Surrogate-model predictions

Formula & Functional & Separation work [J/m^2] \\
\hline
P-3m1 Ag$_{2}$F(01-11) deposited on P6$_{3}$/mmc Re(0001) & ML-estimated r²SCAN+rVV10 & 2.35 \\
Fm-3m Cs$_{2}$ZrCl$_{6}$(110) deposited on R-3m Sr$_{3}$P$_{2}$O$_{8}$(01-12) & ML-estimated r²SCAN+rVV10 & 0.37 \\
Pnma CoB(210) deposited on I-4 Zr$_{3}$Te(110) & ML-estimated r²SCAN+rVV10 & 4.44 \\
P213 CoSi(110) on Fd-3m LaNi2(111) & ML-estimated r²SCAN+rVV10 & 3.12 \\